Estimates, from a fitted model

For each compound: ML-estimated bandgap [eV]; ML-estimated Young's modulus [gigapascals]; ML-estimated thermal conductivity [W/(m K)]; ML-estimated enthalpy of formation ΔH_f [eV atom⁻¹]; ML-estimated volume per atom [Å³]
RbGa2AgTe4 1.06 29.4 0.68 -0.57 32.5
Tl0.9Al0.84Ge0.16Se2 2.05 30.5 0.43 -0.76 27.4
Ti(CdO2)2 3.38 124 2.6 -2.2 12.41
SrIn2Se2O2 2.40 61 1.8 -1.7 22.6
Cs2SnI0.4Cl5.6 3.69 14.0 0.61 -1.7 32.0
Co2FeMnO15V4 1.46 111 2.6 -2.1 12.71
PrAgSO 2.47 100 1.8 -2.1 18.25
In0.96Mn0.04Ag1.75Sb5.75S11 1.35 37.4 0.71 -0.32 23.6
Ba0.5Cu0.5Sr5O6 2.74 128 1.8 -2.9 17.01
AlSn2As5Cl16O10 3.56 18.7 1.3 -1.2 23.4
Na2CdGeSe4 (I-4) 2.33 30.1 0.8 -0.8 25.8
Eu2FeGe2S6O 2.03 59 1.3 -1.4 22.5
SrAl2GeO6 5.74 176 3.5 -3.1 11.80
KCaAlF6 11.33 72 2.8 -3.9 14.09
K2Sb2PdSe6 1.27 24.6 0.8 -0.61 29.1
MoSe1.7Te0.224S0.096 1.45 82 13 -0.71 20.6